ML-r2SCAN+U predicts that a neutral Cu-site vacancy (V_Cu) in CuNb2O9Sr3 (space group P-3m1) (Cu-rich growth conditions) has a formation enthalpy of 2.43 eV.
ML-r2SCAN gives LaTiGa4Ni3Rh3 (space group Cmcm) a predicted Eg of 0.00 eV.
ML-r2SCAN predicts that a-B14Co53Fe33 (remark: a learned potential made the glass) has an energy of formation ΔEf of 0.04 eV atom⁻¹.
ML-r2SCAN gives Si(110) contacted by Er5Si3, with interfacial As an interfacial energy of 0.14 J/m².
an ML model of a dielectric-dependent hybrid + spin-orbit coupling predicts that the La0.5Bi0.5Al0.25Sc0.75O3/AgTaO3 interface, (001) orientation, at the in-plane lattice constant of PrScO3 (remark: this method failed a lab check) has a conduction band lineup (second layer measured from the first layer) of -0.59 eV.
ML-r2SCAN+rVV10 predicts that InSbSiSn (space group P1) has a K0 of 53 GPa.
ML-RPBE gives the (010) surface of ZrTi2Co6 (space group Cmcm) an E_ads(H) from RPBE of -0.69 eV.
ML-r2SCAN+U gives Cr10Ge3O25Zr2 (space group P-1) a K0 of 204 GPa.
ML-r2SCAN+rVV10 with HSE06 band edges predicts that tetragonal Cs2HgO2(101) on top of monoclinic BiVO4(010) has a valence band lineup (film measured from the substrate) of 1.97 eV.
ML-r2SCAN+rVV10 with HSE06 band edges gives P on Al's site in Ba6Al4BiAs3P4 (space group P-43m) (remark: further charges may be stable) a (+1/0) CTL above the VBM of 0.64 eV.
ML-r2SCAN+rVV10 predicts that Al at infinite dilution in platinum (space group R-3m) has a solution enthalpy referenced to the pure solute element of -2.89 eV.
ML-r2SCAN+rVV10 predicts that Lu2OTe2 (space group Fddd) has a K0 of 57 GPa.
ML-r2SCAN+rVV10 predicts that melt-quenched amorphous Te0.56Sn0.44O2 (remark: a learned potential made the glass) has a mass density (ρ) of 5.82 g/cm³.
ML-r2SCAN gives Si(100) contacted by BaGe, with interfacial Zr an interfacial energy of 0.26 J/m².
ML-r2SCAN gives InCo in contact with a-Al2O3 (remark: a learned potential made the glass; this method failed a lab check) an effective workfunction Φ_eff of 4.05 eV.
ML-r2SCAN gives the (11-23) surface of Sr2MnCo3 (space group R-3m) a work function Φ of 2.61 eV.